β-Ga2O3(001)/ScB12 interface by ML-r2SCAN => areal energy density of the interface 0.1 J/m2
amorphous Si0.49Ba0.4W0.11O1.37N0.22 by ML-r²SCAN+rVV10 (remark: a learned potential made the glass) => gravimetric density 4.5 g/cm3
LaZr2CoSi3Rh (space group P4/mmm) by ML-r2SCAN => ωp 2.8 eV
ZnMnCr4S8 (space group Pnnm) by ML-r2SCAN => predicted E_gap 1.0 eV
GaSn2O3(BO3) (space group Pcca) by ML-r²SCAN+rVV10 => formation energy per atom -2.0 eV atom⁻¹
InLiO2 (space group R-3m) by ML-HSE06, on the structure from r²SCAN+U => HSE06 electronic dielectric constant 3.6
InP(110)/TaCr2 interface by ML-r²SCAN with HSE06 band edges (remark: this method failed a lab check) => ΦBn 0.3 eV
NaI (space group P63mc) by ML-r²SCAN and r²SCAN+rVV10 => ε_inf 2.7